Properties predicted by machine learning for possibly hypothetical materials:

cubic ErMn7O12 [Im-3]
functional: ML-r2SCAN+U
states at Fermi level: 0.146 per eV per atom

rhombohedral AuPt2Bi2 [R-3m]
functional: ML-r²SCAN
states at Fermi level: 0.405 per eV per atom

cubic PdSc2Au [F-43m]
functional: ML-r²SCAN
states at Fermi level: 0.70 per eV per atom

Ti7Nb7C6 [I222]
functional: ML-r²SCAN
states at Fermi level: 0.600 per eV per atom